Machine-learning estimates, not calculations

We ran ML-predicted HSE06 on a complex of the S_O substitutional defect and a single F interstitial at nearest-neighbour separation in cubic In2O3 and found that its neutral binding energy is 0.91 eV.
When a complex of calcium at a hafnium site and substitutional yttrium on the hafnium sublattice in ferroelectric orthorhombic HfO2 is calculated with ML-estimated HSE06, the association energy for Ca_Hf(0) + Y_Hf(+1) → Ca_Hf–Y_Hf(+1) is 0.76 eV.
We ran surrogate HSE06 on the Sc_Zr-Si_O pair in baddeleyite (ZrO2) (remark: shallow levels aren't counted) and found that its (-1/-2) level measured from the valence band maximum is 3.58 eV.
We ran estimated HSE06 on Cl at a site normally held by O immediately neighbouring a single Be interstitial in α-Al2O3 and found that its binding energy associated with Cl_O(+1) + Be_i(+2) → Cl_O–Be_i(+3) is -0.56 eV.